ML-r²SCAN+rVV10 with HSE06 band edges gives C incorporated on the Sb sublattice in Ba₅Sb₄ (Cmce) (remark: further charges may be stable) a charge-state transition level (1−/0) referenced to the VBM of 0.43 eV.